# ML estimates for known or invented materials (not first-principles results)

Within ML-r²SCAN, a neutral tin vacancy in Zr2Ti2Sn2N in P3m1, #156 (in the tin-rich limit) is found to have a formation energy of 2.08 eV.
Within ML-r²SCAN, Dy4Sb3Te in Cmmm (remark: 4f levels left out) is found to have a predicted E_gap of 0.00 eV.
NaPtCrO4 in P4_122, #91 was studied in ML-r²SCAN+U, where its K0 equals 134 GPa.
Within ML-r²SCAN, the (110) surface of Mn2RhPt in Pmmm, #47 is found to have a work function φ of 4.51 eV.
Within ML-r²SCAN+rVV10 with HSE06 band edges, Fe (110) on top of Sr-terminated orthorhombic perovskite-structured SrHfO3 (101) is found to have a φBn of 1.97 eV.
Sr2AlTaO6 in Fm-3m, #225 was studied in ML-HSE, where its ε_inf equals 3.86.
A substitutional chromium impurity at the gallium site in GaAs in P6_3mc, #186 (at the defect's most favorable μ limit) was studied in ML-r²SCAN with HSE06 band edges (remark: further charges may be stable), where its defect formation energy at mid-gap equals 1.24 eV.
Within ML-r²SCAN, Na3Al2V3O12 in Ia-3d, #230 is found to have a shear modulus of 65 GPa.
Within ML-r²SCAN+rVV10, amorphous In–Ga–Sn–Zn–O (35.1 at.% In, 2 at.% Ga, 1.6 at.% Sn, 1.2 at.% Zn and 60.1 at.% O) (remark: a learned potential made the glass) is found to have a density ρ of 6.80 g/cm3.
Within ML-r²SCAN, the (015) surface of Cu2MoO3 in Immm, #71 is found to have a work function φ of 4.66 eV.
Within ML-r²SCAN+rVV10 with HSE06 band edges, a TiN (100)/Se (10-10) Schottky contact (remark: this method failed a lab check) is found to have a φBn of 0.87 eV.
Within ML-r²SCAN+rVV10, C15H10CsNO5 in P2_1, #4 is found to have an effective mass of electrons of 9.1 m_e.
Within ML-r²SCAN, the (100) surface of Zn14Cd21Ga2Sb3 in Pnma is found to have a work function φ of 4.21 eV.
The (11-20) surface of AcZrTa4TiHg in P3m1, #156 was studied in ML-r²SCAN, where its γ_surf equals 1.55 J/m².
Within ML-r²SCAN, ScRh3/AlP (001) is found to have an interface energy per unit area of -0.16 J/m².
AcZrO2N in Pna2_1, #33 (at 300 kelvin) was studied in ML-r²SCAN, where its monoisotopic lattice thermal conductivity equals 3.7 W/(m·K).
Cs2BaCl4 in I-42d was studied in ML-HSE, where its predicted E_gap equals 6.41 eV.
A substitutional fluorine impurity at the oxygen site in CaSi(BO3)2 in R-3, #148 was studied in ML-r²SCAN with HSE06 band edges (remark: further charges may be stable), where its (+1/0) charge transition level above the VBM equals 5.58 eV.
LaIn(AsO4)2 in I-4, #82 (at 300 kelvin) was studied in ML-r²SCAN, where its monoisotopic lattice thermal conductivity equals 1.98 W/(m·K).
amorphous Si58Al22La20 oxynitride with 29% N was studied in an ML model of a learned potential, where its density ρ equals 3.62 g/cm3.
Within ML-r²SCAN+rVV10 with HSE06 band edges, Cr(110) on ThO2(111) (fluorite structure) is found to have a φBn of 1.69 eV.
Within an ML model of a learned potential, amorphous Si–Sc–Y–O (15.8 at.% Si, 12.5 at.% Sc, 8.5 at.% Y and 63.2 at.% O) is found to have a density ρ of 3.53 g/cm3.
Sodium diffusion via vacancies in Na4Ta3NbO12 in R3, #146 (ion charge: 1, path: the easiest) was studied in ML-r²SCAN on a learned potential's paths, where its migration energy barrier equals 1.20 eV.
Within ML-r²SCAN with HSE06 band edges, Na on Cd's site in Na6CdCl8 in Fm-3m (remark: further charges may be stable) is found to have a (0/−1) charge transition level above the VBM of 1.43 eV.